Surrogate-model predictions

ML-estimated r2SCAN gives vacancy-assisted O on Cu sites (with V_Cu) in fcc Cu a rate-limiting migration barrier of 0.7 eV.

ML-estimated HSE06 gives diffusing Pd interstitials, q = +1 in zinc-blende ZnTe a migration barrier of 0.32 eV.

estimated HSE06 gives As_O bound to a nearest-neighbour O vacancy, q = +1 in BeO (wurtzite) an energy barrier for diffusion (excluding formation) of 3.69 eV.

surrogate r2SCAN gives Co-site N with an adjacent Co vacancy in Co (P63/mmc) (hcp) a rate-limiting migration barrier of 0.95 eV.